Learned estimates of DFT results for possibly hypothetical materials (not simulated directly):

ML-DFT-r2SCAN predicts that orthorhombic Ru₅ScTi₆ in Immm has a mean sound speed of 3.86 km/s.
ML-r²SCAN+rVV10 gives trigonal Bi₂La₂Pb in P3̄m1 a mean sound speed of 1.85 km/s.
ML-DFT-r2SCAN gives orthorhombic AgCaPtSr in Amm2 a mean sound speed of 2.04 km/s.
ML-r²SCAN+U predicts that orthorhombic CoNaO₄Ta in Pbcn has a mean sound speed of 3.12 km/s.
ML-r²SCAN+rVV10 gives YSc3Hf5Ge8Se24 in Cm a mean sound speed of 2.10 km/s.
ML-DFT-r2SCAN predicts that Sc5Ti2V4Si15 in P21/m has a mean sound speed of 5.54 km/s.
ML-DFT-r2SCAN gives tetragonal GaNi₅Zn₂ in I4/mmm a mean sound speed of 3.17 km/s.
ML-DFT-r2SCAN gives Sr2NiRh4Zn in R-3m a mean sound speed of 2.38 km/s.
ML-DFT-r2SCAN predicts that Y4TaGa3 in Pmm2 has a mean sound speed of 2.75 km/s.
ML-DFT-r2SCAN gives tetragonal MnU₆ in I4/mcm a mean sound speed of 2.27 km/s.
ML-DFT-r2SCAN gives Ti3VO6 in R-3 a mean sound speed of 5.06 km/s.
ML-r²SCAN+rVV10 gives CuMn2S4 in Fd-3m a mean sound speed of 3.12 km/s.